{"formula": "Ta₂IrC₂", "sg": "I4/mmm, #139", "xc": "ML-DFT (r2SCAN)", "small-sphere absorption in water over the 400–700 nm range [μm²/μm³]": 13.3}
{"formula": "Sr2ZnFe7", "sg": "P-4m2", "xc": "ML-DFT (r2SCAN)", "small-sphere absorption in water over the 400–700 nm range [μm²/μm³]": 19.5}
{"formula": "Cu₂PdS₃", "sg": "C2/c, #15", "xc": "ML-DFT (r2SCAN)", "small-sphere absorption in water over the 400–700 nm range [μm²/μm³]": 21.4}
{"formula": "RuGa", "sg": "C2/m, #12", "xc": "ML-DFT (r2SCAN)", "small-sphere absorption in water over the 400–700 nm range [μm²/μm³]": 12.0}